Machine-learning estimates, not calculations

[estimated r2SCAN+rVV10] Re(0001) in contact with N-terminated ε-TaN-type TaN(11−21) (remark: this method has passed no lab check, and failed one on pairs that react): work of separation = 3.6 J/m²
[estimated r2SCAN+rVV10] CaH2(100) covered by TaO2(100) (remark: this method failed a lab check: work of separation): work of separation = 1.5 J/m²
[estimated r2SCAN+rVV10] PdGa(100) covered by PdCoO2(0001): work of separation = 4 J/m²
[estimated r2SCAN+rVV10] AlInP2(100) [zincblende (110)] covered by Sm2O2Se(01-11): work of separation = 0.9 J/m²
[estimated r2SCAN+rVV10] cubic GaN(100) covered by VN(100) (remark: this method failed a lab check: work of separation): work of separation = 3 J/m²
[estimated r2SCAN+rVV10] ZnSe(110) covered by ErSb(100) (remark: this method failed a lab check: work of separation): work of separation = 0.5 J/m²
[estimated r2SCAN+rVV10] RbLaSe2(0001) covered by Ru(0001) (remark: this method failed a lab check: work of separation): work of separation = 0.4 J/m²
[estimated r2SCAN+rVV10] ScF3(100) covered by LaYO3(100): work of separation = 1.6 J/m²
[estimated r2SCAN+rVV10] TaGe2(0001) covered by V2GaC(0001): work of separation = 5.4 J/m²
[estimated r2SCAN+rVV10] F-43m BP(110) on P63/mmc MoSe2(0001): work of separation = 0.3 J/m²
[estimated r2SCAN+rVV10] GaP(110) covered by RuSb2(110): work of separation = 0.8 J/m²
[estimated r2SCAN+rVV10] P63/mmc Ti2GaC(0001) on I-42m Cu2CdGeTe4(103) (remark: this method failed a lab check: work of separation): work of separation = 3.3 J/m²